Surrogate-model predictions.

With ML-r²SCAN, we obtain for PbPdZr2CaSe2O12 [Cm] (remark: without LO-TO splitting) a top zone-centre optical mode of 847 cm⁻¹.
Calculations on the (001) facet of WTi2Si2 [I4/mmm] with ML-r²SCAN yield a surface formation energy of 2.17 J m-2.
Calculations on Zr6NiIr5 [Immm] with ML-r²SCAN yield a Drude plasma energy ħΩ_p of 4.50 eV.
Calculations on amorphous SiScOx (Si:Sc = 71:29) with ML-r2SCAN+rVV10 (remark: a learned potential made the glass) yield a mass per unit volume of 2.64 g/cm³.
Calculations on MgO(100) covered by PbZrO3(001) with ML-r2SCAN+rVV10 (remark: this method failed a lab check) yield a W_sep of 2.07 J m-2.
Calculations on amorphous Pd–H (95 at.% Pd and 5 at.% H, density 2.188 g/cm³) with ML-r²SCAN (remark: a learned potential made the glass) yield a DC dielectric constant of 16.2.
Calculations on a nitrogen-on-sulfur substitution (N_S) in SnBeAg2S4 [I-4] (in the growth that favours it most) with ML-r2SCAN with HSE06 band edges (remark: further charges may be stable) yield a defect formation energy E^f for a mid-gap Fermi level of 2.95 eV.
Calculations on hydrogen in an interstitial position (H_i) in NaCsTe [P4/nmm] (in the growth that favours it most) with ML-r2SCAN+rVV10 with HSE06 band edges (remark: further charges may be stable) yield a defect formation energy E^f for a mid-gap Fermi level of 2.00 eV.
Calculations on F vacancy in LiCuMgF6 [P42nm] (in the growth that favours it most) with ML-r2SCAN with HSE06 band edges (remark: further charges may be stable) yield a defect formation energy E^f for a mid-gap Fermi level of 0.73 eV.
With ML-r2SCAN+rVV10 with HSE06 band edges, we obtain for the antimony vacancy (V_Sb) in MgGeSb2 [I-42d] (in the growth that favours it most) (remark: further charges may be stable) a defect formation energy E^f for a mid-gap Fermi level of 1.76 eV.
Calculations on the junction between In0.8125Al0.1875As0.4375P0.5625 and In0.6875Ga0.3125As0.5P0.5 (substrate: InAs0.9375P0.0625(001)) with ML-HSE06 with spin–orbit coupling (remark: this method failed a lab check) yield a barrier height for electrons going from In0.8125Al0.1875As0.4375P0.5625 to In0.6875Ga0.3125As0.5P0.5 of -0.23 eV.
With ML-r2SCAN with HSE06 band edges, we obtain for F on O's site in LiTa3O8 [P21/c] (remark: further charges may be stable) a (+/0) defect level above the top of the valence band of 4.66 eV.
Calculations on Mg7La2 [R-3m] with ML-r²SCAN yield a bulk modulus B of 37.8 GPa.
With ML-r2SCAN+rVV10 with HSE06 band edges, we obtain for Rh(111) on a NaTaO3(120) substrate an n-SBH of 0.72 eV.
With ML-r2SCANh, we obtain for Ag6SeSCl2 [P1] (remark: without LO-TO splitting) a top zone-centre optical mode of 295 cm⁻¹.
Calculations on Mn3Fe20Te3Ru3O40 [P321] with ML-r2SCAN+U and HSE06 yield an electronic dielectric constant of 5.48.